Properties predicted by machine learning for known or invented materials (not simulated directly).

compound	method	remark	hole barrier from the first layer into the second [eV]
aluminum antimonide/Cd0.6875Mg0.3125Se0.875Te0.125 heterojunction, (001) orientation, at the in-plane lattice constant of InP	ML-HSE06 + SOC	this method failed a lab check	1.36
In0.25Ga0.75As/InP0.6875Sb0.3125 heterojunction, (001) orientation, at the in-plane lattice constant of InP	ML-HSE06 + SOC	this method failed a lab check	-0.22
Al0.6875Ga0.3125As/ZnS0.5Se0.5 on GaAs(110)	ML-HSE06 + SOC	this method failed a lab check	0.87
In0.8125Ga0.1875As0.1875P0.8125/gallium arsenide heterojunction, (001) orientation, at the in-plane lattice constant of GaSb	ML-HSE06 + SOC	this method failed a lab check	-0.42
In0.5625Al0.4375As/In0.0625Al0.8125Ga0.125As heterojunction, (110) orientation, at the in-plane lattice constant of InP	ML-HSE06 + SOC	this method failed a lab check	0.09
In0.125Ga0.875As/GaAs0.9375Sb0.0625 heterojunction, (001) orientation, at the in-plane lattice constant of AlAs0.875Sb0.125	ML-HSE06 + SOC	this method failed a lab check	-0.08
Al0.625Ga0.375Sb/Al0.625Ga0.375As0.25Sb0.75 heterojunction, (001) orientation, at the in-plane lattice constant of InAs	ML-HSE06 + SOC	this method failed a lab check	0.12
In0.8125Al0.1875As/MgSe0.6875Te0.3125 heterojunction, (110) orientation, at the in-plane lattice constant of GaSb	ML-HSE06 + SOC	this method failed a lab check	1.16
Si0.75Ge0.15625Sn0.09375/Si0.875Ge0.125 on Ge(110)	ML-HSE06 + SOC	this method failed a lab check	0.11
aluminum arsenide/Zn0.25Mg0.75S0.6875Se0.3125 heterojunction, (001) orientation, at the in-plane lattice constant of GaAs0.5Sb0.5	ML-HSE06 + SOC	this method failed a lab check	1.51
Ge0.875Sn0.125/In0.125Ga0.875As0.5625P0.4375 heterojunction, (110) orientation, at the in-plane lattice constant of Ge	ML-HSE06 + SOC	this method failed a lab check	1.00
Al0.3125Ga0.6875As0.875P0.125/In0.25Al0.75P heterojunction, (110) orientation, at the in-plane lattice constant of Ge	ML-HSE06 + SOC	this method failed a lab check	0.63
In0.6875Ga0.3125As/gallium phosphide heterojunction, (110) orientation, at the in-plane lattice constant of AlAs	ML-HSE06 + SOC	this method failed a lab check	0.62
In0.375Ga0.625As/In0.125Al0.6875Ga0.1875As0.875P0.125 heterojunction, (001) orientation, at the in-plane lattice constant of In0.375Al0.625As	ML-HSE06 + SOC	this method failed a lab check	0.34
In0.625Ga0.375As0.3125Sb0.6875/In0.4375Ga0.5625As0.25Sb0.75 heterojunction, (001) orientation, at the in-plane lattice constant of InAs	ML-HSE06 + SOC	this method failed a lab check	0.01
Al0.5Ga0.5As/ZnS0.5625Te0.4375 heterojunction, (110) orientation, at the in-plane lattice constant of InP	ML-HSE06 + SOC	this method failed a lab check	0.34